{"compound": "double perovskite Ca₂AlNbO₆", "method": "ML-HSE06 hybrid DFT", "reflectivity below the band gap": 0.11}
{"compound": "Be13 Sr1", "space_group": "Fm-3c", "method": "ML-r2SCAN meta-GGA", "elastic stiffness constant C44 [GPa]": 115}
{"compound": "AgGa5S8", "space_group": "P-42m", "method": "ML-r2SCAN meta-GGA", "optical polarizability [Å³ per formula unit]": 44}
{"compound": "Cl1 Cs1 Mn2 Nb2 O7", "space_group": "C2/m", "method": "ML-r²SCAN+U", "bulk-to-shear modulus ratio": 2.8}
{"compound": "B3 Ge1 Li3 O8 (210)", "space_group": "Pbca", "method": "ML-r2SCAN meta-GGA", "filled surface-state position with respect to the VB maximum [eV]": 0.8}
{"compound": "Ge10 Se2 Si3 Te12", "space_group": "I4/mmm", "method": "ML-r²SCAN+rVV10", "abs. cross section per particle volume (small sphere in water, 700–1350 nm) [μm²/μm³]": 1.9}
{"compound": "TlHF2", "space_group": "I4/mcm", "method": "ML-r²SCAN + spin-orbit coupling", "spin-splitting coefficient αCB [eV Å]": 0.000}
{"compound": "Mo1 P1 Sb1", "space_group": "C2/m", "method": "ML-r²SCAN+rVV10", "largest intraband plasma frequency [eV]": 3.4}
{"compound": "Cs4 O1 Sb2", "space_group": "P4/mmm", "method": "ML-r2SCAN meta-GGA", "F_vib including zero-point energy at 100 K [meV/atom]": 4}
{"compound": "ordered LaSe₀.₈S₀.₂", "space_group": "Immm", "method": "ML-r²SCAN+rVV10", "elastic stiffness constant C12 [GPa]": 27}
{"compound": "C₃₀H₃₀Cl₂O₁₆Tm₂", "space_group": "P-1", "method": "ML-HSE06 hybrid DFT", "remark": "4f levels left out", "predicted smallest valence-to-conduction band separation at the same k-point [eV]": 4.2}
{"compound": "Ga3CrO6", "space_group": "I-4m2", "system": "at 300 K", "method": "ML-r2SCAN meta-GGA", "lattice thermal conductivity at a crystallite size of 100 nm [W m-1 K-1]": 10}
{"compound": "Ti2Tb4C5", "space_group": "P2/m", "method": "ML-r2SCAN meta-GGA", "volume per atom [Å^3/atom]": 16}
{"compound": "ordered Zn₁.₅Cd₀.₅Sb₆Pb", "space_group": "P-1", "method": "ML-r²SCAN+rVV10", "volume per atom [Å^3/atom]": 30}
{"compound": "B12 Cr1 Ga3 Mg13 O40 Y2", "space_group": "P1", "method": "ML-r2SCAN meta-GGA", "polaron binding energy E_pol (electron) [meV]": 307}
{"compound": "S3 Sc2", "space_group": "C2/m", "method": "ML-r²SCAN shifted to the HSE06 gap + spin-orbit coupling", "direct optical absorption onset E_onset at 10 μm⁻¹ [eV]": 3.0}